Surrogate-model predictions

ML-estimated r2SCAN+rVV10 run on Co2MnSi(111)/TaGe2(10-10) interface finished: interface separation energy = 4.05 J/m^2
ML-estimated r2SCAN+rVV10 run on P-4m2 AlGaAs2(100) [zincblende (110)] on P-3m1 Ba3MgNb2O9(10-12) finished: interface separation energy = 1.2 J/m^2